Formula & Method & Remark & Result \\
\hline
BaGe$_{0.5}$Ti$_{0.5}$O$_3$/Sr$_{0.5}$Ba$_{0.5}$ZrO$_3$ heterojunction on PbHfO$_3$(001) & an ML model of a dielectric-dependent hybrid + spin-orbit coupling & this method failed a lab check & valence band offset ΔE$_v$ (positive if lower in Ba$_{0.5}$Sr$_{0.5}$ZrO$_3$) 0.67 eV \\
β-Al$_{0.25}$In$_{0.5}$Ga$_{1.25}$O$_3$/β-Al$_{1.25}$In$_{0.25}$Ga$_{0.5}$O$_3$ heterojunction on β-AlGaO$_3$($\bar{2}$01) & an ML model of a dielectric-dependent hybrid + spin-orbit coupling & this method failed a lab check & valence band offset ΔE$_v$ (positive if lower in β-Al$_{1.25}$In$_{0.25}$Ga$_{0.5}$O$_3$) 0.54 eV \\
CaSnO$_3$/SrHfO$_3$ heterojunction on NaTaO$_3$(001) & an ML model of a dielectric-dependent hybrid + spin-orbit coupling & this method failed a lab check & valence band offset ΔE$_v$ (positive if lower in SrHfO$_3$) -0.41 eV \\
β-Ga$_{1.25}$Al$_{0.75}$O$_3$/β-Al$_{1.5}$In$_{0.25}$Ga$_{0.25}$O$_3$ heterojunction on β-Al$_{1.5}$In$_{0.25}$Ga$_{0.25}$O$_3$(010) & an ML model of a dielectric-dependent hybrid + spin-orbit coupling & this method failed a lab check & valence band offset ΔE$_v$ (positive if lower in β-Al$_{1.5}$In$_{0.25}$Ga$_{0.25}$O$_3$) 0.22 eV \\
SrSn$_{0.25}$Zr$_{0.75}$O$_3$/Ba$_{0.5}$Ca$_{0.5}$Zr$_{0.25}$Hf$_{0.75}$O$_3$ heterojunction on Ba$_{0.5}$Pb$_{0.5}$TiO$_3$(001) & an ML model of a dielectric-dependent hybrid + spin-orbit coupling & this method failed a lab check & valence band offset ΔE$_v$ (positive if lower in Ba$_{0.5}$Ca$_{0.5}$Zr$_{0.25}$Hf$_{0.75}$O$_3$) -0.06 eV \\
β-AlGaO3/β-Al0.25In0.25Ga1.5O3 on β-Ga2O3(001) & an ML model of a dielectric-dependent hybrid + spin-orbit coupling & this method failed a lab check & valence band offset ΔE$_v$ (positive if lower in β-Al$_{0.25}$In$_{0.25}$Ga$_{1.5}$O$_3$) -0.12 eV \\
SrTiO$_3$/YScO$_3$ heterojunction on KNbO$_3$(001) & an ML model of a dielectric-dependent hybrid + spin-orbit coupling & this method failed a lab check & valence band offset ΔE$_v$ (positive if lower in YScO$_3$) 0.32 eV \\
BiAl0.5Sc0.5O3/Ba0.5Ca0.5Hf0.25Ti0.75O3 on K0.5Ag0.5NbO3(001) & an ML model of a dielectric-dependent hybrid + spin-orbit coupling & this method failed a lab check & valence band offset ΔE$_v$ (positive if lower in Ba$_{0.5}$Ca$_{0.5}$Hf$_{0.25}$Ti$_{0.75}$O$_3$) 0.82 eV \\
β-AlGaO$_3$/β-AlGa$_{0.5}$In$_{0.5}$O$_3$ heterojunction on β-Al$_{0.25}$Ga$_{1.75}$O$_3$(001) & an ML model of a dielectric-dependent hybrid + spin-orbit coupling & this method failed a lab check & valence band offset ΔE$_v$ (positive if lower in β-AlIn$_{0.5}$Ga$_{0.5}$O$_3$) -0.22 eV \\
KNbO$_3$/PbHfO$_3$ heterojunction on BaSn$_{0.25}$Ti$_{0.75}$O$_3$(001) & an ML model of a dielectric-dependent hybrid + spin-orbit coupling & this method failed a lab check & valence band offset ΔE$_v$ (positive if lower in PbHfO$_3$) -0.66 eV \\
β-Al$_{1.25}$In$_{0.25}$Ga$_{0.5}$O$_3$/β-Al$_{0.75}$In$_{0.5}$Ga$_{0.75}$O$_3$ heterojunction on β-AlGaO$_3$($\bar{2}$01) & an ML model of a dielectric-dependent hybrid + spin-orbit coupling & this method failed a lab check & valence band offset ΔE$_v$ (positive if lower in β-Al$_{0.75}$In$_{0.5}$Ga$_{0.75}$O$_3$) -0.45 eV \\
β-Ga$_{1.5}$In$_{0.5}$O$_3$/β-AlGa$_{0.5}$In$_{0.5}$O$_3$ heterojunction on β-Al$_{0.5}$Ga$_{1.5}$O$_3$(010) & an ML model of a dielectric-dependent hybrid + spin-orbit coupling & this method failed a lab check & valence band offset ΔE$_v$ (positive if lower in β-AlIn$_{0.5}$Ga$_{0.5}$O$_3$) 0.09 eV \\
PbHfO3/SrSnO3 on Sr0.5Pb0.5HfO3(001) & an ML model of a dielectric-dependent hybrid + spin-orbit coupling & this method failed a lab check & valence band offset ΔE$_v$ (positive if lower in SrSnO$_3$) 1.38 eV \\
NaSbO$_3$/SrTi$_{0.25}$Zr$_{0.75}$O$_3$ heterojunction on PbTiO$_3$(001) & an ML model of a dielectric-dependent hybrid + spin-orbit coupling & this method failed a lab check & valence band offset ΔE$_v$ (positive if lower in SrZr$_{0.75}$Ti$_{0.25}$O$_3$) -0.48 eV \\
BaSnO$_3$/SrZrO$_3$ heterojunction on KTaO$_3$(001) & an ML model of a dielectric-dependent hybrid + spin-orbit coupling & this method failed a lab check & valence band offset ΔE$_v$ (positive if lower in SrZrO$_3$) -0.16 eV \\
AgNbO$_3$/LaSc$_{0.25}$Al$_{0.75}$O$_3$ heterojunction on KNbO$_3$(001) & an ML model of a dielectric-dependent hybrid + spin-orbit coupling & this method failed a lab check & valence band offset ΔE$_v$ (positive if lower in LaAl$_{0.75}$Sc$_{0.25}$O$_3$) 0.79 eV \\
β-Al$_{0.25}$In$_{0.25}$Ga$_{1.5}$O$_3$/β-AlGa$_{0.75}$In$_{0.25}$O$_3$ heterojunction on β-Al$_{0.25}$Ga$_{1.75}$O$_3$(010) & an ML model of a dielectric-dependent hybrid + spin-orbit coupling & this method failed a lab check & valence band offset ΔE$_v$ (positive if lower in β-AlIn$_{0.25}$Ga$_{0.75}$O$_3$) 0.10 eV \\
Ag$_{0.5}$K$_{0.5}$TaO$_3$/LaLu$_{0.5}$Sc$_{0.5}$O$_3$ heterojunction on YLuO$_3$(001) & an ML model of a dielectric-dependent hybrid + spin-orbit coupling & this method failed a lab check & valence band offset ΔE$_v$ (positive if lower in LaSc$_{0.5}$Lu$_{0.5}$O$_3$) -0.01 eV \\
LaScO$_3$/LaSc$_{0.25}$Ga$_{0.75}$O$_3$ heterojunction on Ba$_{0.5}$Ca$_{0.5}$SnO$_3$(001) & an ML model of a dielectric-dependent hybrid + spin-orbit coupling & this method failed a lab check & valence band offset ΔE$_v$ (positive if lower in LaGa$_{0.75}$Sc$_{0.25}$O$_3$) -0.04 eV \\
Pb$_{0.5}$Sr$_{0.5}$TiO$_3$/SrSnO$_3$ heterojunction on Ba$_{0.5}$Pb$_{0.5}$HfO$_3$(001) & an ML model of a dielectric-dependent hybrid + spin-orbit coupling & this method failed a lab check & valence band offset ΔE$_v$ (positive if lower in SrSnO$_3$) 1.46 eV \\
PbGe$_{0.75}$Zr$_{0.25}$O$_3$/KTaO$_3$ heterojunction on SiLuO$_3$(001) & an ML model of a dielectric-dependent hybrid + spin-orbit coupling & this method failed a lab check & valence band offset ΔE$_v$ (positive if lower in KTaO$_3$) 0.92 eV \\
Na$_{0.5}$K$_{0.5}$NbO$_3$/NaTaO$_3$ heterojunction on Ba$_{0.5}$Ca$_{0.5}$TiO$_3$(001) & an ML model of a dielectric-dependent hybrid + spin-orbit coupling & this method failed a lab check & valence band offset ΔE$_v$ (positive if lower in NaTaO$_3$) 0.29 eV \\
NaTaO$_3$/Ag$_{0.5}$K$_{0.5}$TaO$_3$ heterojunction on K$_{0.5}$Na$_{0.5}$TaO$_3$(001) & an ML model of a dielectric-dependent hybrid + spin-orbit coupling & this method failed a lab check & valence band offset ΔE$_v$ (positive if lower in K$_{0.5}$Ag$_{0.5}$TaO$_3$) -0.37 eV \\
CaTi$_{0.75}$Hf$_{0.25}$O$_3$/SrTiO$_3$ heterojunction on BiGaO$_3$(001) & an ML model of a dielectric-dependent hybrid + spin-orbit coupling & this method failed a lab check & valence band offset ΔE$_v$ (positive if lower in SrTiO$_3$) -0.33 eV \\